Ag3S4Ta [P-43m, No. 215], W incorporated on the Ta sublattice; ML-r2SCAN+rVV10 with HSE06 band edges (remark: further charges may be stable); (0/-1) charge transition level above the VBM: 2.4 eV